According to ML-r2SCAN+rVV10, C<sub>6</sub>H<sub>5</sub>N<sub>5</sub> [I4<sub>1</sub>/amd] (at 300 kelvin) has a lattice thermal conductivity κ<sub>l</sub> in the absence of isotopic disorder of 2.4 W/mK.

At the ML-r2SCAN level, K2Rh2USe6 [C2/m] shows a κ<sub>L</sub> (avg., isotopically pure, 300 K, r2SCAN-BTE) of 2.3 W/mK.

At the ML-r2SCAN level, Sr2DyTaO6 [P21/c] (at 300 K) shows a lattice thermal conductivity κ<sub>l</sub> in the absence of isotopic disorder of 3.0 W/mK.

At the ML-r2SCAN+D4 level, BiSc<sub>3</sub>O<sub>6</sub> [P2<sub>1</sub>/c] shows a κ<sub>L</sub> (avg., isotopically pure, 300 K, r2SCAN-BTE) of 2.3 W/mK.